Machine-learning estimates, not calculations

Compound & Symmetry & Case & Functional & Remark & Result \\
\hline
4H-SiC & P6_3mc, no. 186 & complex formed by a palladium substitutional on carbon and nitrogen at an interstitial site & surrogate DFT-HSE06 & shallow levels aren't counted & transition level ε(+/2+) measured down from the CBM 2.71 eV \\
monoclinic ZrO2 & - & vacancy-mediated iron diffusion on the zirconium sublattice, neutral & ML-estimated DFT-HSE06 & - & migration barrier 3.1 eV \\
monoclinic HfO2 & P2_1/c, no. 14 & complex formed by an arsenic substitutional on oxygen and a niobium substitutional on hafnium & ML-DFT-HSE06 & shallow levels aren't counted & transition level ε(6+/8+) measured from the VBM 0.74 eV \\
Si-I & - & complex formed by substitutional chlorine and substitutional gallium & surrogate DFT-HSE06 & - & pair binding energy (neutral defects, positive means attraction) 2.3 eV \\
rutile SnO2 & P42/mnm & Ba on Sn's site next to Si on Sn's site & ML-predicted DFT-HSE06 & - & pair binding energy (Ba_Sn′′ + Si_Sn^× ⇌ (Ba_Sn-Si_Sn)′′, positive means attraction) 0.75 eV \\
ZB GaAs & - & complex formed by a tantalum substitutional on gallium and lithium at an interstitial site & ML-DFT-HSE06 & - & pair binding energy (Fermi energy at mid-gap, positive means attraction) -0.09 eV \\
wurtzite GaN & P6_3mc, no. 186 & complex formed by a silver substitutional on gallium and an aluminum substitutional on gallium & surrogate DFT-HSE06 & - & pair binding energy (Ag_Ga′ + Al_Ga^× ⇌ (Ag_Ga-Al_Ga)′, positive means attraction) 0.08 eV \\
2H-WS2 & - & complex formed by an aluminum substitutional on tungsten and a chlorine substitutional on sulfur & ML-estimated DFT-HSE06 & - & pair binding energy (Al_W′′ + Cl_S^• ⇌ (Al_W-Cl_S)′, positive means attraction) 1.63 eV \\